# Values estimated by a neural network for real and hypothetical materials

formula & space group & method & remark & estimated band gap [eV] \\
\hline
MgNiCo$_3$O$_8$ & R-3m, no. 166 & ML-r2SCAN+U & - & 0.68 \\
RbHf2Sb3O12 & R-3c & ML-r2SCANh & - & 4.76 \\
BaEr$_3$Sn$_3$ & P2$_1$/m, no. 11 & ML-r2SCAN meta-GGA & 4f levels left out & 0.00 \\
AlH$_2$Cl$_3$ & Cmcm, no. 63 & ML-r2SCAN+rVV10 & - & 5.05 \\